According to ML-r2SCAN with HSE06's shift, melt-quenched amorphous S-As-Ga-In (31 at.% As, 13 at.% Ga and 13 at.% In, balance S) (remark: a learned potential made the glass; this method failed a lab check) has an estimated Tauc band gap of 1.36 eV. At the ML-r2SCAN with HSE06's shift level, melt-quenched amorphous Hf-La-Ti-O (cation ratio Hf:La:Ti = 44:43:13) (remark: a learned potential made the glass; this method failed a lab check) shows an estimated Tauc band gap of 4.64 eV. According to ML-r2SCAN with HSE06's shift, melt-quenched amorphous Ga-Sb-Se-S (21 at.% Sb, 19 at.% Se and 14 at.% S, balance Ga) (remark: a learned potential made the glass; this method failed a lab check) has an estimated Tauc band gap of 0.76 eV. According to ML-r2SCAN with HSE06's shift, melt-quenched amorphous Te-La-In (24 at.% La and 7 at.% In, balance Te) (remark: a learned potential made the glass; this method failed a lab check) has an estimated Tauc band gap of 1.30 eV. According to ML-r2SCAN with HSE06's shift, melt-quenched amorphous Ga-Zn-Si-W-O (cation ratio Ga:Zn:Si:W = 32:25:22:21) (remark: a learned potential made the glass; this method failed a lab check) has an estimated Tauc band gap of 4.38 eV. According to ML-r2SCAN with HSE06's shift, melt-quenched amorphous Zr-Sr-Si-Ge-O (cation ratio Zr:Sr:Si:Ge = 31:24:23:22) (remark: a learned potential made the glass; this method failed a lab check) has an estimated Tauc band gap of 5.54 eV. According to ML-r2SCAN with HSE06's shift, amorphous Ge23Sb38Mg39 (remark: a learned potential made the glass; this method failed a lab check) has an estimated Tauc band gap of 0.98 eV. According to ML-r2SCAN with HSE06's shift, amorphous Ge29As36Se35 (remark: a learned potential made the glass; this method failed a lab check) has an estimated Tauc band gap of 0.99 eV. According to ML-r2SCAN with HSE06's shift, amorphous Si35Hf35Fe15P15 oxide (remark: a learned potential made the glass; this method failed a lab check) has an estimated Tauc band gap of 4.96 eV. According to ML-r2SCAN with HSE06's shift, amorphous Si56Hf37Zr7 oxide (remark: a learned potential made the glass; this method failed a lab check) has an estimated Tauc band gap of 5.90 eV. At the ML-r2SCAN with HSE06's shift level, melt-quenched amorphous Hf-Ga-O (cation ratio Hf:Ga = 61:39) (remark: a learned potential made the glass; this method failed a lab check) shows an estimated Tauc band gap of 5.10 eV. According to ML-r2SCAN with HSE06's shift, melt-quenched amorphous Ta-Hf-Ba-O (cation ratio Ta:Hf:Ba = 62:25:13) (remark: a learned potential made the glass; this method failed a lab check) has an estimated Tauc band gap of 4.85 eV.